{"formula": "RbH2PO3", "sg": "P2_1/c", "xc": "ML-r²SCAN", "predicted energy gap [eV]": 6.7}
{"formula": "IrSn3Se8", "sg": "C2/m", "xc": "ML-r²SCAN+rVV10", "bulk elastic modulus [GPa]": 38}
{"formula": "Hf2Ga3 on AlN(0001)", "xc": "ML-r²SCAN with HSE06 band edges", "remark": "this method failed a lab check", "n-type Schottky barrier height [eV]": 2.4}
{"formula": "BiTl2Na6", "sg": "P-62m", "case": "neutral sodium vacancy, Na-rich chemical potentials", "xc": "ML-r²SCAN+rVV10", "E_form [eV]": 0.6}
{"formula": "cubic ScAl3(110) on a ferroelectric orthorhombic HfO2(100) substrate", "xc": "ML-r²SCAN+rVV10 with HSE06 band edges", "remark": "this method failed a lab check", "n-type Schottky barrier height [eV]": 1.4}
{"formula": "Ti2Si3", "sg": "Cmcm", "case": "interstitial silicon (Si_i) diffusion, path: the easiest", "xc": "ML-r²SCAN on a learned potential's paths", "migration barrier [eV]": 0.7}
{"formula": "Sc4AsC2Bi", "sg": "P-6m2", "xc": "ML-r²SCAN", "predicted energy gap [eV]": 0.0}
{"formula": "GeSe glass (atomic ratio Ge:Se = 33:67)", "xc": "an ML model of a learned potential", "mass density (ρ) [g/cm3]": 3.9}